Estimates for ideal, clean interfaces

With estimated r2SCAN+rVV10, we obtain for a film of BiOBr(001) on BaCu₄S₃(010) an interfacial work of separation of 0.42 J m-2.